Surrogate-model predictions

[ML-r2SCAN+rVV10] Ta4AlC3 (0001) [P63/mmc] on KBrO3 (11-20) [R3m] (remark: this method failed a lab check: work of separation): work of separation = 6.57 J/m²
[ML-r2SCAN+rVV10] I4/mmm In(001) on I-42d CdGeAs2(110) (remark: this method failed a lab check: work of separation): work of separation = 0.86 J/m²
[ML-r2SCAN+rVV10] Ni3B (011) [Pnma] on YIr2 (110) [Fd-3m]: work of separation = 5.06 J/m²
[ML-r2SCAN+rVV10] Ca3Ti2O7 (100) [Cmc21] on Sr2TiO4 (001) [I4/mmm]: work of separation = 1.85 J/m²
[ML-r2SCAN+rVV10] LaZn5 (10-10) [P6/mmm] on Co2B (101) [I4/mcm]: work of separation = 3.4 J/m²
[ML-r2SCAN+rVV10] AgI (100) [F-43m] on Ca4Sb2O (001) [I4/mmm]: work of separation = 0.66 J/m²
[ML-r2SCAN+rVV10] Mo5Si3 (100) [I4/mcm] on Sr2Si (100) [Pnma] (remark: this method failed a lab check: work of separation): work of separation = 2.08 J/m²
[ML-r2SCAN+rVV10] V2C (110) [Pbcn] on ZrTe (10-11) [P-6m2]: work of separation = 3.25 J/m²
[ML-r2SCAN+rVV10] CuZn (110) on top of α-cristobalite-structured SiO2 (111) (remark: this method failed a lab check: a work of adhesion's change between two substrates): work of separation = 0.58 J/m²
[ML-r2SCAN+rVV10] Fm-3m Al(100) on P-6m2 LiPd(10-10): work of separation = 3.74 J/m²
[ML-r2SCAN+rVV10] Re (0001) [P63/mmc] on Te2O5 (100) [P21] (remark: this method failed a lab check: work of separation): work of separation = 3.22 J/m²
[ML-r2SCAN+rVV10] Cr2O3 (0001) [R-3c] on TeO3 (0001) [R-3c]: work of separation = 1.49 J/m²
[ML-r2SCAN+rVV10] Pd4Se (001) [P-421c] on TaSb2 (001) [C2/m]: work of separation = 3.96 J/m²
[ML-r2SCAN+rVV10] ZrCoBi (100) [F-43m] on LaYO3 (001) [Pnma]: work of separation = 1.59 J/m²
[ML-r2SCAN+rVV10] LaInO3 (100) [Pnma] on LaScO3 (100) [Pnma]: work of separation = 2.79 J/m²
[ML-r2SCAN+rVV10] Cu6Sn5 (001) [C2/c] on LuMg (110) [Pm-3m]: work of separation = 2.59 J/m²